Surrogate-model predictions

{"compound": "ThNi2(10-10)/rhombohedral GeTe(11-20) stack", "method": "surrogate r2SCAN+rVV10", "remark": "this method failed a lab check: work of separation", "work of separation (WoS) [J/m^2]": 3.05}
{"compound": "TaON(100)/TiS3(001) stack", "method": "surrogate r2SCAN+rVV10", "work of separation (WoS) [J/m^2]": 0.29}